Calculated results with some random noise added

approximate DFT-HSE06 predicts that La on Hf's site next to Ta on Hf's site in monoclinic HfO2 [P21/c] has a transition level above valence band (-1/-2) of 5.16 eV.